Estimated by a model fitted to DFT

When Ba (110) on top of B-terminated YB2 (0001) (aluminium diboride type) is calculated with ML-r2SCAN+rVV10 (remark: this method has passed no lab check, and failed one on pairs that react), the W_sep is 3.22 J m-2.